Estimates from a network trained on simulations for real and hypothetical materials (not calculations).

Calculations on Sr5CaS6 (C2/m, #12) with ML-r2SCAN+rVV10 yield a mean electron mass of 0.4 electron masses.

Calculations on In0.8125Al0.1875As/ZnSe0.125Te0.875 on InAs(001) with ML-HSE06 with spin–orbit coupling (remark: this method failed a lab check) yield a hole barrier from the first layer into the second of 0.1 eV.

Calculations on RhPb on BAs(110) with ML-r2SCAN meta-GGA yield an interface energy of 0.9 J/m².

Calculations on amorphous ZrNbN (atomic ratio Zr:Nb:N = 55:8:37) with ML-r2SCAN meta-GGA (remark: a learned potential made the glass; the modulus is about 15% above a fully relaxed glass's) yield a Young's modulus of 168 GPa.

Calculations on Ta6CoOs (Pm-3, #200) with ML-r2SCAN meta-GGA yield a bulk modulus of 235 GPa.

With ML-r2SCAN+rVV10 with HSE06 band edges, we obtain for Pnma SrCaSi(100) on R-3m Al4C3(0001) a valence offset (film less substrate) of 1.4 eV.

With ML-HSE06 hybrid DFT, we obtain for amorphous Ga28Te46As26 (remark: a learned potential made the glass) a predicted gap without tail states of 1.6 eV.

Calculations on Li2CaNiS3 (R3m) with ML-r2SCAN meta-GGA yield a static permittivity of 13.